Values estimated by a neural network for possibly hypothetical materials.

| Crystal | Symmetry | Case | Functional | Remark | Result |
|---|---|---|---|---|---|
| SrHCl (101)/NaF (100), coincidence cell 2 | - | - | ML-r2SCAN+rVV10 | this method failed a lab check | work of separation W_sep 0.32 J/m2 |
| bilayer TaCr2Te3 | - | - | ML-r2SCAN+rVV10 | this method failed a lab check | ideal work of separation 0.347 J/m2 |
| AsPtBi | Pnma | - | ML-DFT-r2SCAN | - | estimated band gap 0.00 eV |
| TiGe3O6 | P1 | phosphorus-for-oxygen substitution (PO), growth conditions most conducive to defect formation | ML-r2SCAN with HSE06 band edges | further charges may be stable | E_form (EF at midgap) 3.11 eV |
| Sb2S2Se | I41/amd | - | ML-r2SCAN+rVV10 | - | bulk modulus 31.9 GPa |
| Y3Ni8B6 | Fmmm | - | ML-DFT-r2SCAN | - | plasma energy ħω_p 2.96 eV |
| ScPd3 (100)/Ga3PO7 (11-20) | - | - | ML-r2SCAN+rVV10 | this method failed a lab check | work of separation W_sep 2.73 J/m2 |
| junction between HgO and GaN on a (0001) ZnO substrate | - | - | ML-HSE06 with spin–orbit coupling | this method failed a lab check | hole barrier from HgO into GaN 0.43 eV |
| Zr2CoIr2TeAl2 | P-4m2 | - | ML-DFT-r2SCAN | - | estimated band gap 0.00 eV |
| V4C3N | Ibam | - | ML-DFT-r2SCAN | - | modulus of rigidity 216 GPa |
| Rh4H6B12Cs2I12N2 | C2/m | - | ML-r2SCAN+rVV10 | - | conduction-band effective mass 1.62 mₑ |
| In2Mg5Sb3 | R-3m | neutral antimony monovacancy (VSb), Sb-rich growth conditions | ML-DFT-r2SCAN | - | E_f 1.63 eV |
| cubic ZnS (110) contacted by Rh (111) | - | - | ML-r2SCAN+rVV10 with HSE06 band edges | this method failed a lab check | electron injection barrier 1.22 eV |
| Pt (001) on top of WO3 (001) (monoclinic tungsten trioxide type) | - | - | ML-r2SCAN+rVV10 | this method failed a lab check | work of separation W_sep 0.66 J/m2 |
| MgSb2O6 (100)/Lu2SiO5 (11-1) interface | - | - | ML-r2SCAN+rVV10 with HSE06 band edges | - | hole barrier from MgSb2O6 into Lu2SiO5 -0.82 eV |
| Pd (111)/single-layer GaTe junction | - | - | ML-r2SCAN+rVV10 with HSE06 band edges | this method failed a lab check | electron injection barrier 0.97 eV |